Surrogate-model predictions

| compound | symmetry | case | method | remark | result |
|---|---|---|---|---|---|
| monoclinic HfO2 | No. 14 | La_Hf-F_i | estimated HSE06 | - | Eb for La_Hf[-] + F_i[-] -> (La_Hf–F_i)[2-] (positive if bound) 0.43 eV |
| GaN | - | C_Ga-Mn_i | ML-predicted HSE06 | shallow levels aren't counted | donor level (0/+) below Ec 0.3 eV |
| monoclinic O2Zr | No. 14 | As_O-Hf_Zr | surrogate HSE06 | - | Eb for As_O[-] + Hf_Zr[0] -> (As_O–Hf_Zr)[-] (positive if bound) 0.02 eV |
| low quartz (O2Si) | - | Cu_i-N_i | surrogate HSE06 | - | Eb for Cu_i[2+] + N_i[+] -> (Cu_i–N_i)[3+] (positive if bound) -1.8 eV |
| 4H-CSi | - | Ba_C-Cr_C | ML-HSE06 | shallow levels aren't counted | double donor level (+/2+) above Ev 1.07 eV |